Estimated by a model fitted to DFT

With ML-DFT-HSE06, we obtain for a vacancy of Hf next to interstitial Mn in monoclinic HfO2 (space group P21/c) (remark: shallow levels aren't counted) an E_CBM - E(1-/2-) of 2.73 eV.

Calculations on Ni at an interstitial site next to Ni at an interstitial site (Ni_i–Ni_i) in zinc oxide with ML-DFT-HSE06 (remark: shallow levels aren't counted) yield an E_CBM - E(2+/1+) of 0.86 eV.

Calculations on a Ti-for-Ga substitution next to Cl at an interstitial site (Ti_Ga–Cl_i) in gallium nitride with ML-predicted DFT-HSE06 (remark: shallow levels aren't counted) yield an E_CBM - E(2+/1+) of 1.42 eV.

Calculations on Ba on Ga's site next to N on O's site in beta-Ga2O3 (space group C2/m) with estimated DFT-HSE06 (remark: shallow levels aren't counted) yield an E_CBM - E(3+/2+) of 2.84 eV.